# ML estimates for materials that may not exist

Formula	Symmetry	Method	Remark	Result
Rb2Ca2US6	C2/m	ML-r²SCAN+rVV10	-	predicted E_gap 1.4 eV
Hf0.76Al0.13Si0.06Zr0.05O1.113N0.548 glass	-	ML-r²SCAN+rVV10	a learned potential made the glass	elastic modulus 160 GPa
a-Ta0.7Si0.3O2.35/GaAs	-	ML-r²SCAN with hybrid band edges	a learned potential made the glass; this method failed a lab check	conduction-edge offset (barrier for electrons) 1.3 eV
rhombohedral AgInO2(11-20)/triclinic CaGe2O5(10-1) interface	-	ML-r²SCAN+rVV10	this method failed a lab check	work of separation 1.4 J/m²
Y2Al5WN9	P-1	ML-G0W0 with spin-orbit coupling	-	predicted E_gap 3.9 eV
CuAg2AlSe4	P3m1	ML-DFT (PBEsol)	-	E_form -0.3 eV per atom
Ag2Pd7F18	P21/c	ML-r²SCAN+rVV10	-	bulk modulus K 61 GPa
BaPtRuO6	P312	ML-HSE06 hybrid DFT	-	predicted E_gap 0.7 eV